Surrogate-model predictions

compound, theory, remark, separation work [J/m2]
F-43m SiGe(110) on Cmcm AgCuS(010), ML-estimated r²SCAN+rVV10, -, 1.71
CuAu3(100) [Pm-3m] grown on BeSe(110) [F-43m], ML-estimated r²SCAN+rVV10, this method failed a lab check: work of separation, 1.05
TaS2(0001) [P6_3/mmc] grown on MgTe(10-10) [P6_3mc], ML-estimated r²SCAN+rVV10, this method failed a lab check: work of separation, 0.44
PdCoO2(01-12) [R-3m] grown on PrMg2(110) [Fd-3m], ML-estimated r²SCAN+rVV10, -, 3.24
ZnSe(100) [F-43m] grown on SrMg2Sb2(0001) [P-3m1], ML-estimated r²SCAN+rVV10, -, 0.83
VTc(111) [Pm-3m] grown on ZrO2(100) [Pca2_1], ML-estimated r²SCAN+rVV10, this method failed a lab check: work of separation, 2.6
R-3m LaCuO2(01-12) on F-43m GaP(100), ML-estimated r²SCAN+rVV10, -, 1.15
Fm-3m ScB12(111) on Fd-3m NdMg2(111), ML-estimated r²SCAN+rVV10, -, 3.86
TmAu(110) [Pm-3m] grown on Bi(01-12) [R-3m], ML-estimated r²SCAN+rVV10, -, 1.65
TaP(001) [I4_1md] grown on Sr4As2O(110) [I4/mmm], ML-estimated r²SCAN+rVV10, this method failed a lab check: work of separation, 1.31
Ti3AlC(110) [Pm-3m] grown on TaB2(10-12) [P6/mmm], ML-estimated r²SCAN+rVV10, -, 4.81
Pd3S(110) [Cmcm] grown on BaSe(100) [Fm-3m], ML-estimated r²SCAN+rVV10, this method failed a lab check: work of separation, 1.33